Estimates from a network trained on simulations for real and hypothetical materials

We ran ML-r2SCAN+rVV10 with HSE06 band edges on MoS2 monolayer in contact with TiS2 (remark: this method failed a lab check) and found that its barrier height ΦBn is 1.61 eV.

We ran ML-r2SCAN+rVV10 with HSE06 band edges on Bi2Te3 monolayer in contact with Bi(01-12) (remark: this method failed a lab check) and found that its barrier height ΦBn is -0.65 eV.

We ran ML-r2SCAN+rVV10 with HSE06 band edges on arsenene monolayer in contact with Pb(110) (remark: this method failed a lab check) and found that its barrier height ΦBn is 0.57 eV.

We ran ML-r2SCAN+rVV10 with HSE06 band edges on WS2 monolayer in contact with Nb2CS2 (remark: this method failed a lab check) and found that its barrier height ΦBn is 1.76 eV.

When TiS3 monolayer in contact with Ir(100) is calculated with ML-r2SCAN+rVV10 with HSE06 band edges (remark: this method failed a lab check), the barrier height ΦBn is 0.07 eV.

When ZrSe2 monolayer in contact with HfN(100) is calculated with ML-r2SCAN+rVV10 with HSE06 band edges (remark: this method failed a lab check), the barrier height ΦBn is 0.21 eV.

When GaS monolayer in contact with Al(111) is calculated with ML-r2SCAN+rVV10 with HSE06 band edges (remark: this method failed a lab check), the barrier height ΦBn is 0.62 eV.

When PtS2 monolayer in contact with Ru(10-11) is calculated with ML-r2SCAN+rVV10 with HSE06 band edges (remark: this method failed a lab check), the barrier height ΦBn is 1.42 eV.

We ran ML-r2SCAN+rVV10 with HSE06 band edges on PbI2 monolayer in contact with Pb(111) (remark: this method failed a lab check) and found that its barrier height ΦBn is -0.30 eV.

When monolayer α-In2Se3 (tetrahedral In down) on MoSi2(110) is calculated with ML-r2SCAN+rVV10 with HSE06 band edges (remark: this method failed a lab check), the barrier height ΦBn is 0.15 eV.

We ran ML-r2SCAN+rVV10 with HSE06 band edges on antimonene monolayer in contact with CuZn(110) (remark: this method failed a lab check) and found that its barrier height ΦBn is 0.62 eV.

We ran ML-r2SCAN+rVV10 with HSE06 band edges on GeS monolayer in contact with graphite (remark: this method failed a lab check) and found that its barrier height ΦBn is 1.55 eV.